Estimates for ideal, clean interfaces

- trigonal Ag2F (01-11)/GaSe (0001) [P-6m2]: ML-estimated r²SCAN+rVV10 (remark: this method failed a lab check: work of separation) work of separation 0.59 J/m²